{"formula": "RbI (110) on a Si3Ge (112) [diamond structure (110)] substrate", "xc": "ML-r2SCAN+rVV10", "remark": "this method failed a lab check", "separation work [J/m^2]": 0.36}
{"formula": "KRb3Ni3F10", "sg": "Imm2", "xc": "ML-hybrid DFT (HSE06)", "electronic contribution to the dielectric constant": 2.23}
{"formula": "IrGa3", "sg": "Pnma", "case": "(1 0 0) surface", "xc": "ML-DFT (r2SCAN)", "E_vac − EF [eV]": 4.35}
{"formula": "B4H6CN3O3F7", "sg": "R3m", "xc": "ML-r2SCAN+rVV10", "me* [m_0]": 1.75}
{"formula": "Ni (111)/RuB2 (210) stack", "xc": "ML-r2SCAN+rVV10", "remark": "this method failed a lab check", "ideal work of separation (W_sep) [J/m^2]": 3.92}
{"formula": "YThPd6", "sg": "P4/mmm", "case": "neutral vacancy on the Pd sublattice (VPd), at the Pd-rich extreme", "xc": "ML-DFT (r2SCAN)", "defect formation energy [eV]": 1.67}
{"formula": "GaSe (0001) (P6_3/mmc) deposited on ScNiSb (110)", "xc": "ML-r2SCAN+rVV10 with HSE06 band edges", "band offset VBM(GaSe) − VBM(ScNiSb) [eV]": -1.37}
{"formula": "Ba3Cu2O5", "sg": "P-1", "xc": "ML-DFT (r2SCAN)", "remark": "without LO-TO splitting", "ω_max(Γ) [cm-1]": 513}
{"formula": "Pm-3m ZrRu(110) on R-3m Bi2Te3(0001)", "xc": "ML-r2SCAN+rVV10 with HSE06 band edges", "remark": "this method failed a lab check", "Schottky barrier height for electrons [eV]": -0.68}
{"formula": "Pmc21 AlGaN2(100) [wurtzite (11-20)] on Pnma La2TiO5(100), fit 3", "xc": "ML-r2SCAN+rVV10", "remark": "this method failed a lab check", "separation work [J/m^2]": 2.08}
{"formula": "BiGe4AsTe4", "sg": "I4/m", "case": "(1 0 3) surface", "xc": "ML-DFT (r2SCAN)", "ionization potential (IP) [eV]": 4.58}
{"formula": "indium metal (In)", "sg": "I4/mmm", "case": "dilute Ge impurity", "xc": "ML-DFT (r2SCAN)", "ΔH_sol (elemental solute reference) [eV]": 0.75}
{"formula": "junction between Al0.5In0.5As and In0.0625Al0.5625Ga0.375Sb (substrate: InP(001))", "xc": "ML-HSE06 + spin-orbit coupling", "remark": "this method failed a lab check", "band offset CBM(In0.0625Al0.5625Ga0.375Sb) − CBM(In0.5Al0.5As) [eV]": 0.40}
{"formula": "melt-quenched amorphous SiScAlOx (Si:Sc:Al = 53:32:15)", "xc": "ML-DFT (r2SCAN)", "remark": "a learned potential made the glass", "E_form [eV atom⁻¹]": -3.17}
{"formula": "WO3", "sg": "Cmcm", "case": "(110) surface, from the bulk band edges", "xc": "ML-DFT (r2SCAN)", "ionization potential (IP) [eV]": 8.01}
{"formula": "KRe2Bi5O15", "sg": "P-1", "xc": "ML-r2SCAN+rVV10", "hole effective mass [m_0]": 4.6}
{"formula": "BaYCuTe3", "sg": "Pnma", "case": "(1 0 1) surface", "xc": "ML-r2SCAN+rVV10", "ionization potential (IP) [eV]": 4.84}
{"formula": "Y6Pt2Al", "sg": "Immm", "case": "(112) surface", "xc": "ML-DFT (r2SCAN)", "E_vac − EF [eV]": 3.27}
{"formula": "HfSi/AlGaN2 (10-10) interface", "xc": "ML-r2SCAN with HSE06 band edges", "remark": "this method failed a lab check", "Schottky barrier height for electrons [eV]": 1.53}
{"formula": "Se48P7", "sg": "C2", "case": "interstitial H", "xc": "an ML model of the study of a defect (r2SCAN+rVV10, against HSE06's band edges)", "remark": "further charges may be stable", "defect formation energy (DFE) with EF at the center of the band gap, under defect-favoring growth conditions [eV]": 0.93}
{"formula": "Pb16HgHf15O48", "sg": "P1", "case": "(1 2 0) surface", "xc": "ML-DFT (r2SCAN)", "surface energy σ [J/m^2]": 1.03}
{"formula": "junction between Ga0.875Al0.125Sb and In0.9375Al0.0625As0.5P0.5 (substrate: InAs(110))", "xc": "ML-HSE06 + spin-orbit coupling", "remark": "this method failed a lab check", "band offset CBM(In0.9375Al0.0625As0.5P0.5) − CBM(Al0.125Ga0.875Sb) [eV]": -0.83}
{"formula": "B5Si3", "sg": "I4/mcm", "xc": "ML-DFT (LDA)", "bulk modulus [GPa]": 183}
{"formula": "2L-V3OsS8", "xc": "ML-r2SCAN+rVV10", "remark": "this method failed a lab check", "interfacial work of separation [J/m^2]": 0.366}
{"formula": "defect chalcopyrite magnesium gallium selenide", "case": "(1 0 2) surface", "xc": "ML-r2SCAN+rVV10", "surface energy σ [J/m^2]": 0.65}
{"formula": "Sn (100)/ZrO2-terminated BaZrO3 (001) stack", "xc": "ML-r2SCAN+rVV10", "remark": "this method failed a lab check", "ideal work of separation (W_sep) [J/m^2]": 0.66}
{"formula": "β-Al0.75Ga1.25O3/β-Al1.5Ga0.5O3 on β-Al0.5Ga1.5O3(−201)", "xc": "an ML model of a dielectric-dependent hybrid + spin-orbit coupling", "remark": "this method failed a lab check", "band offset VBM(β-Al0.75Ga1.25O3) − VBM(β-Al1.5Ga0.5O3) [eV]": 0.26}
{"formula": "LaY7Zn4Rh8", "sg": "C2/c", "xc": "ML-DFT (r2SCAN)", "formation enthalpy [eV atom⁻¹]": -0.77}
{"formula": "TiN(001) on Si3N4(10−10) (β-silicon nitride structure)", "xc": "ML-r2SCAN+rVV10", "remark": "this method failed a lab check", "ideal work of separation (W_sep) [J/m^2]": 1.95}
{"formula": "SrLi2Te3", "sg": "P-3m1", "xc": "ML-DFT (r2SCAN)", "formation enthalpy [eV atom⁻¹]": -1.15}
{"formula": "Ga7Ir3Pd10Ru24", "sg": "P-4m2", "xc": "ML-DFT (r2SCAN)", "bulk modulus [GPa]": 256}
{"formula": "AgAuSc2O4", "sg": "P2/m", "xc": "ML-r2SCAN+rVV10", "me* [m_0]": 0.75}